Compound  Space group  Functional  Result
CoCuSi₄NiW  C222₁, #20  ML-DFT-r2SCAN  solar absorptance of an opaque sample 48.8 %
SnIn₂O₄  Fd3̄m, #227  ML-r2SCAN+U  predicted E_g^SOC 1.37 eV